{"formula": "Pd15TlBi4", "sg": "P4/mmm", "xc": "ML-DFT-r2SCAN", "imaginary part of the interband dielectric function at 1.5 eV": 41.7}